Machine-learning estimates for materials that may not exist (not first-principles results)

We ran ML-HSE06 on Cs2FeZrS4 in Fddd and found that its predicted band gap E$_{g}$ is 2.33 eV.
We ran ML-HSE06 on orthorhombic CsRbSb₆O₁₆ in Pmn2₁, #31 and found that its predicted band gap E$_{g}$ is 3.25 eV.
When RhIrMnZr$_{6}$O$_{7}$ in P312, trigonal is calculated with ML-HSE06, the predicted band gap E$_{g}$ is 0.00 eV.
When Cu$_{9}$Si$_{3}$HAuO$_{17}$ in P2$_{1}$/m, monoclinic is calculated with ML-HSE06, the predicted band gap E$_{g}$ is 2.96 eV.